Estimated by a model fitted to DFT

Si occupying one B site paired with one Ta atom in place of a host B atom at nearest-neighbour distance in hexagonal BN was studied in ML-HSE06 (remark: shallow levels aren't counted), where its (-1/-2) level measured from the valence band maximum equals 5.53 eV.

Within ML-predicted HSE06, Lu on Ga's site next to Sn on Ga's site in β-Ga2O3 is found to have an equilibrium binding energy at the conduction band's bottom of -0.04 eV.

As on O's site next to interstitial Mn in rutile GeO2 (P42/mnm) was studied in ML-predicted HSE06 (remark: shallow levels aren't counted), where its ε(+6/+4) referenced to the valence band edge equals 0.31 eV.

Within ML-estimated HSE06, interstitial Na beside Ta in place of one Zr atom in baddeleyite (ZrO2) (remark: shallow levels aren't counted) is found to have a transition level below conduction band (0/-1) of 0.07 eV.

Within estimated HSE06, a nearest-neighbor pair of substitutional Si on the Hf sublattice and I substituting for O in monoclinic HfO2 (remark: shallow levels aren't counted) is found to have a +1/-1 thermodynamic level (from VBM) of 4.82 eV.

Within ML-HSE06, a complex of substitutional magnesium on the lanthanum sublattice and an extra, interstitial cobalt atom in hexagonal La2O3 (remark: shallow levels aren't counted) is found to have a ε(-1/-2) − E_V of 4.87 eV.

Within surrogate HSE06, one F atom in an interstitial position and Sr at a site normally held by Ca on neighbouring sites in cubic CaF2 (remark: shallow levels aren't counted) is found to have a ε(0/-1) referenced to the valence band edge of 2.01 eV.

The Hf-on-Al substitution as a nearest neighbour of a single Be interstitial in θ-Al2O3 was studied in estimated HSE06, where its energy lowering upon pairing, Hf_Al(-1) + Be_i(0) → Hf_Al–Be_i(-1) equals 1.03 eV.

Within ML-estimated HSE06, Ca at a site normally held by Al as a nearest neighbour of Na on the Al sublattice in wurtzite AlN (P63mc) is found to have a binding energy (positive if they attract) (Fermi level at the valence band's top) of 0.4 eV.

Within ML-predicted HSE06, Mo on the Ga sublattice adjacent to a single Ca atom replacing Ga in zinc-blende GaAs (F-43m) is found to have a pair binding energy (Ca_Ga(-1) + Mo_Ga(+2) → Ca_Ga–Mo_Ga(+1)) of 0.6 eV.

Hf on Zr's site next to Sc on Zr's site in HfZrO4 (Pc) (an ordered alloy) was studied in estimated HSE06, where its binding energy of the pair in charge state -2 equals -0.07 eV.

An empty Si lattice site adjacent to the N_i defect in silicon was studied in surrogate HSE06, where its binding energy of the complex formed via v_Si(0) + N_i(0) → v_Si–N_i(0) equals 2.83 eV.

A defect pair of an interstitial vanadium atom and Re substituting for Mo in molybdenite (MoS2) (P63/mmc) was studied in estimated HSE06, where its E_b (Re_Mo (q = 0) + vanadium_i (q = +1) → (Re_Mo–vanadium_i) (q = +1), isolated defects minus complex) equals 0.34 eV.

Ta substituting C and migrating via a C vacancy in the +1 charge state in SiC (4H) was studied in surrogate r2SCAN, where its migration barrier equals 5.97 eV.

Lanthanum at a titanium site beside indium on the titanium site in rutile TiO2 was studied in ML-HSE06 (remark: shallow levels aren't counted), where its E(0/-2) − E_VBM equals 0.63 eV.

Within ML-predicted HSE06, Cl on As's site next to N on As's site in In0.5Ga0.5As, with In and Ga in alternate (001) planes (the real alloy is mostly random) is found to have a pair binding energy (Cl_As(+1) + N_As(0) → Cl_As–N_As(+1)) of 0.26 eV.

Within surrogate r2SCAN, interstitial Si diffusion in C (Fd-3m) (diamond-cubic, charge +4) is found to have a long-range migration barrier of 2.83 eV.

Within ML-HSE06, Ag on In's site next to B on In's site in crystalline InGaZnO4, with Ga and Zn ordered in rows is found to have a binding energy for all-neutral constituents of 0.66 eV.

A complex of C replacing an O atom and a vacancy on the Si site in alpha-quartz SiO2 was studied in ML-estimated HSE06 (remark: shallow levels aren't counted), where its -2/-3 charge-state transition energy above the VBM equals 6.82 eV.

One H atom in an interstitial position directly beside the Cr_i defect in bulk 2H-WSe2 was studied in surrogate HSE06, where its pair binding energy for a Fermi level at mid-gap equals 0.21 eV.

Within ML-predicted HSE06, Cr_int in the +1 charge state in BAs (zinc-blende) is found to have a long-range migration barrier of 2.13 eV.

Within ML-estimated HSE06, migration of the vanadium interstitial in hexagonal N$_4$Si$_3$ (P6$_3$/m) (β-phase, 3+ charge state) is found to have a migration barrier of 0.76 eV.

Within ML-estimated HSE06, the Ta_In-F_i pair in bixbyite In2O3 is found to have a neutral-state association energy of 2.61 eV.

Substitutional P on the O sublattice beside an In atom occupying a Sn site in rutile SnO2 was studied in estimated HSE06 (remark: shallow levels aren't counted), where its +4/+2 level relative to the VBM equals 1.59 eV.